Surrogate-model predictions

Pm-3m ThTe(110) on P42/n Zr3Ge(100) was studied in estimated r²SCAN+rVV10, where its work per unit area to separate the interface into two free surfaces equals 2.37 J/m².
I-42m Cu2HgGeS4(103) on F-43m GaAs(110) was studied in estimated r²SCAN+rVV10, where its work per unit area to separate the interface into two free surfaces equals 0.7 J/m².